Surrogate-model predictions

Compound	Symmetry	Case	Method	Migration barrier [eV]
diamond-cubic Ge	-	V(Ge)-mediated Cd(Ge) diffusion, neutral charge state	ML-r²SCAN	1.24
garnet Y3Al5O12	-	Sb(i) diffusion, 5+ charge state	ML-estimated r²SCAN	2.01
GaAs	F-43m	Mn migration by the vacancy mechanism, zinc-blende, on Ga's site, paired with a vacancy of Ga, charge +1	surrogate r²SCAN	2.28
3C-SiC	-	P(i) diffusion, 1- charge state	ML-predicted r²SCAN	1.7
zinc-blende ZnSe	-	Br(i) diffusion, 1- charge state	ML-estimated r²SCAN	0.87
β-Ga2O3	-	Bi(i) diffusion, 3+ charge state	surrogate HSE06	1.17
fcc Ag	-	V(Ag)-mediated Cd(Ag) diffusion	ML-r²SCAN	0.68
AlN	P63mc	I migration by the vacancy mechanism, wurtzite, on N's site, paired with a vacancy of N, charge +3	ML-predicted HSE06	4.64
hexagonal La2O3	-	Nb(i) diffusion, 5+ charge state	surrogate r²SCAN	1.68
cuprite Cu2O	-	P(i) diffusion, 5+ charge state	ML-estimated r²SCAN	1.67
hexagonal BN	-	Pt(i) diffusion, 2+ charge state	estimated r²SCAN	0.55
rock-salt MgO	-	Co(i) diffusion, 3+ charge state	estimated r²SCAN	0.85
ZnTe	F-43m	Ge migration by the interstitial mechanism, zinc-blende, charge +1	ML-predicted r²SCAN	0.57
zinc-blende AlAs	-	Sn(i) diffusion, neutral charge state	ML-estimated r²SCAN	1.03
orthorhombic NiSi	-	V(Si)-mediated Co(Si) diffusion	ML-predicted r²SCAN	1.77
BAs	F-43m	Pt migration by the interstitial mechanism, zinc-blende, charge +1	ML-estimated r²SCAN	1.2